Learned estimates of DFT results (not simulated directly):

compound; theory; remark; work per unit area to separate the interface into two free surfaces [J/m²]
Nd2O2S(0001) (P-3m1)/Fe2B(101) (I4/mcm) junction; ML-r2SCAN+rVV10; this method failed a lab check; 1.68
I4/mmm WSi2(001) on Pm-3n Nb3Sn(111); ML-r2SCAN+rVV10; this method failed a lab check; 4.48
Cs2HgO2(101) (I4/mmm)/Ag5SbS4(010) (Cmc21) junction; ML-r2SCAN+rVV10; this method failed a lab check; 0.21
PtS(110) (P42/mmc)/TaON(100) (P21/c) junction; ML-r2SCAN+rVV10; this method failed a lab check; 0.92
Nb(110) (Im-3m)/BaSnO3(110) (Pm-3m) junction; ML-r2SCAN+rVV10; this method failed a lab check; 3.28
Os(0001) (P63/mmc)/PbS(100) (Fm-3m) junction; ML-r2SCAN+rVV10; this method failed a lab check; 1.94
I-42d ZnSnAs2(100) on Pmna PdP2O6(010), fit 2; ML-r2SCAN+rVV10; this method failed a lab check; 0.77
SrTiO3(100) (Pm-3m)/HfZrO4(001) (P-1) [baddeleyite (001)] junction; ML-r2SCAN+rVV10; this method failed a lab check; 2.20
F-43m GaSb(110) on P-3m1 AgScSe2(10-10); ML-r2SCAN+rVV10; this method failed a lab check; 0.73
HoRh(100) (Pm-3m)/SrMg2As2(0001) (P-3m1) junction; ML-r2SCAN+rVV10; this method failed a lab check; 2.30
Er(10-10) (P63/mmc)/TiO2(110) (P42/mnm) junction; ML-r2SCAN+rVV10; this method failed a lab check; 3.45
FePt(001) (P4/mmm)/BaHBr(001) (P4/nmm) junction; ML-r2SCAN+rVV10; this method failed a lab check; 0.65